Estimates for ideal, clean interfaces

P6₃/mcm Nb₅N₆(101̄0) deposited on Ibam Ba₂ZnBi₂(010) | ML-r2SCAN+rVV10 (remark: this method failed a lab check: work of separation) | work of separation 1.73 J/m²
Ta-terminated TaN(0001) (tungsten carbide type) covered by NiAl(110) | ML-r2SCAN+rVV10 (remark: this method has passed no lab check, and failed one on pairs that react) | work of separation 4.71 J/m²
P6̄m2 ZrTe(101̄0) deposited on Pm3̄m YPt₃(110) | ML-r2SCAN+rVV10 | work of separation 1.95 J/m²
P6₃/mmc TiSe(101̄0) deposited on I4/mmm Sr₂TiO₄(001) | ML-r2SCAN+rVV10 (remark: this method failed a lab check: work of separation) | work of separation 0.31 J/m²